Surrogate-model predictions

ML-r2SCAN+rVV10 run on cubic GaAs (110) on an ilmenite-type CaSnO3 (01-12) substrate finished: work of separation W_sep = 1.1 J m-2
ML-r2SCAN+rVV10 run on rhombohedral PdCoO2 (01-15) on a tetragonal Mo2B (211) substrate finished: work of separation W_sep = 3.6 J m-2
ML-r2SCAN+rVV10 run on C2/m NbAs2(001) on Pmmn TaNi3(010) finished: work of separation W_sep = 4.2 J m-2
ML-r2SCAN+rVV10 run on F-43m SiGe(110) on Cmc21 BaZnF4(110) finished: work of separation W_sep = 1.4 J m-2
ML-r2SCAN+rVV10 run on orthorhombic SrSn (001) on a hexagonal AlN (10-10) substrate (remark: this method failed a lab check: work of separation) finished: work of separation W_sep = 1.2 J m-2
ML-r2SCAN+rVV10 run on monoclinic MoO2 (10-1) on a rhombohedral HgIn (01-12) substrate finished: work of separation W_sep = 0.9 J m-2
ML-r2SCAN+rVV10 run on hexagonal Mg (10-10) on a B2 TbMg (110) substrate finished: work of separation W_sep = 1.4 J m-2
ML-r2SCAN+rVV10 run on rock-salt HoAs (100) on a CsCl-type YbPd (111) substrate finished: work of separation W_sep = 1.8 J m-2